# Approximate values from a learned model (not first-principles results)

When S on B's site in CaB4S7 (Pmn21) is calculated with ML-hybrid DFT (HSE06) (remark: further charges may be stable), the (-/0) acceptor level above the valence band is 1.62 eV. When the junction between LaLuO3 and LaGa0.5Y0.5O3 (substrate: AgNbO3(001)) is calculated with an ML model of a dielectric-dependent hybrid + spin-orbit coupling (remark: this method failed a lab check), the valence band offset ΔE_v (positive if lower in LaGa0.5Y0.5O3) is 0.49 eV. When a-Zr0.59Hf0.36Si0.05Ox is calculated with ML-r2SCAN+rVV10 (remark: a learned potential made the glass), the mass per unit volume is 6.80 g/cm^3. We ran ML-r2SCAN+rVV10 on a CuOSe(100) slab (#198) and found that its work function Φ is 5.33 eV.